Machine-learning estimates, not calculations

Q: What does ML-predicted HSE give for a defect pair of substitutional Zr on the La site and substitutional Lu on the La site in rhombohedral lanthanum aluminate?
A: The binding energy (positive if they attract) (between neutral defects) is 0.06 eV.

Task: estimate the ML-predicted r²SCAN result for Cr migration by the interstitial mechanism in InP (space group F-43m) (zinc-blende, charge +3).
Answer: migration barrier 1.46 eV

Task: estimate the ML-predicted HSE result for B on Ge's site next to S on O's site in alpha-quartz GeO2 (space group P3121).
Answer: binding energy (positive if they attract) (Fermi level at the host's own trapped hole's level) 3.16 eV

Task: estimate the ML-predicted HSE result for a defect pair of an interstitial Cr atom and substitutional Nb on the Sn site in tetragonal rutile tin dioxide.
Answer: binding energy (positive if they attract) (Nb_Sn(+1) + Cr_i(0) → Nb_Sn–Cr_i(+1)) 0.41 eV

Q: What does estimated HSE give for a defect pair of an interstitial Ni atom and an O-site vacancy in monoclinic hafnium oxide (space group P21/c) (remark: shallow levels aren't counted)?
A: The transition level above valence band (+1/0) is 3.91 eV.

Task: estimate the ML-predicted HSE result for a defect pair of substitutional Zn on the Ti site and substitutional Be on the Ti site in rutile titanium dioxide.
Answer: binding energy (positive if they attract) (Be_Ti(+1) + Zn_Ti(0) → Be_Ti–Zn_Ti(+1)) 0.76 eV

Q: What does ML-HSE give for a defect pair of substitutional P on the S site and substitutional K on the Mo site in 2H-molybdenum disulfide (space group P63/mmc)?
A: The binding energy (positive if they attract) (Fermi level at the conduction band's bottom) is -0.9 eV.

Task: estimate the estimated HSE result for a defect pair of an interstitial Ni atom and an interstitial H atom in corundum (alumina).
Answer: binding energy (positive if they attract) (H_i(-1) + Ni_i(0) → H_i–Ni_i(-1)) 0.62 eV

Q: What does ML-estimated HSE give for a defect pair of a N antisite on the B site and substitutional I on the N site in h-boron nitride (space group P63/mmc)?
A: The binding energy (positive if they attract) (I_N(+2) + N_B(0) → I_N–N_B(+2)) is 1.77 eV.

Task: estimate the ML-estimated HSE result for a defect pair of an interstitial Cu atom and substitutional Be on the Si site in sinoite (disilicon dinitride oxide).
Answer: binding energy (positive if they attract) (Be_Si(-2) + Cu_i(-1) → Be_Si–Cu_i(-3)) -0.56 eV

Task: estimate the estimated HSE result for a defect pair of an interstitial H atom and an interstitial C atom in bixbyite indium oxide (space group Ia-3) (remark: shallow levels aren't counted).
Answer: transition level above valence band (+5/+3) 1.33 eV

Q: What does estimated HSE give for a defect pair of an O interstitial and substitutional B on the Si site in α-quartz silica (remark: shallow levels aren't counted)?
A: The transition level above valence band (0/-1) is 3.25 eV.

Q: What does ML-predicted HSE give for Ca on Zn's site next to S on O's site in wurtzite ZnO (space group P63mc)?
A: The binding energy (positive if they attract) (Ca_Zn(0) + S_O(+2) + h⁺ → Ca_Zn–S_O(+3)) is 0.14 eV.

Q: What does ML-r²SCAN give for Ga-vacancy-assisted migration of Ga-site Ba in zinc-blende gallium antimonide (space group F-43m) (q=-4)?
A: The migration barrier is 2.26 eV.

Q: What does ML-HSE give for C on Zr's site next to In on Si's site in ZrSiO4 (space group I41/amd) (remark: shallow levels aren't counted)?
A: The transition level above valence band (-1/-3) is 5.05 eV.

Task: estimate the surrogate HSE result for a defect pair of an interstitial vanadium atom and substitutional F on the N site in alpha-gallium nitride.
Answer: binding energy (positive if they attract) (F_N(+1) + vanadium_i(+1) → F_N–vanadium_i(+2)) 0.52 eV